- ZnAt (P-1): ML-r2SCAN+rVV10 predicted E_g^dir (with SOC) 1.40 eV
- TlMg2SbO6 (P-1): ML-r2SCAN+rVV10 predicted E_g^dir (with SOC) 1.93 eV
- RbLaTeSe (R3m): ML-DFT-HSE06 predicted E_g^dir (with SOC) 2.72 eV
- La5O4(TeO3)2Br3 (C2/m): ML-DFT-r2SCAN predicted E_g^dir (with SOC) 3.93 eV